Approximate values: calculated results with some random noise added.

The approximate DFT-r2SCAN value of the migration barrier for 3D percolation for interstitial zinc diffusion in 3C-SiC (F-43m, 2+ charge state) is 1.65 eV.
Applied to CdxMg1−xS (x = 0.125)/ZnSe, coherently strained to (110)-oriented GaAs, approximate HSE06 with spin–orbit coupling gives the conduction band offset of ZnSe with respect to Cd0.125Mg0.875S as -0.1 eV.
The approximate DFT-HSE06 value of the (-2/-4) CTL above the VBM for the Mg_Hf–Si_Hf complex in monoclinic ZrHfO4 (Pc, ordered alloy) (remark: some electrons of Mg_Hf–Si_Hf(-4) may be the host's own; Mg_Hf–Si_Hf(-4) may not be converged) is about 4.63 eV.
In approximate DFT-HSE06, the pair binding energy (energy released on pairing) for neutral defects associated with Ge on Ga's site next to S on N's site in wurtzite GaN (P63mc) is -0.84 eV.
Question: For the Mg_Cu–N_O complex in cuprite (Cu2O) (remark: Mg_Cu–N_O(0) has rearranged away from the named sites; the host may rearrange around Mg_Cu(-1)), what is the pair binding energy (energy released on pairing) for Fermi level at the conduction band minimum in approximate DFT-HSE06? Answer: 0.42 eV.
Based on approximate r2SCAN+rVV10, the unrelaxed work of adhesion for monolayer MoS2 on Mo(111) is estimated at 2.14 J/m^2.
Entry for carbon replacing silicon at site 2 (surrounded by 2 Ge and 2 Si) in atomic layer 4 of sample 1 of an amorphous Ti0.62(Si,Ge)0.38 contact on Si0.5Ge0.5: approximate HSE06 with spin–orbit coupling (Ansatz) E_seg (bulk → site) = -0.29 eV.
Approximate DFT-r2SCAN predicts the upper-bound estimate of the three-dimensional migration energy barrier for diffusion of nickel-site zinc via nickel vacancies in orthorhombic NiSi (Pnma) to be about 2.78 eV.
For the Y3TaO7 (010)/MnS (100) heterointerface, we find the approximate r2SCAN+rVV10 with HSE06 band edges valence band offset of Y3TaO7 with respect to MnS to be about -1.49 eV.
Entry for interstitial chromium diffusion in α-quartz SiO2 (P3_221, neutral charge state, unpaired electrons: 4): approximate DFT-r2SCAN upper-bound estimate of the three-dimensional migration energy barrier = about 1.28 eV.
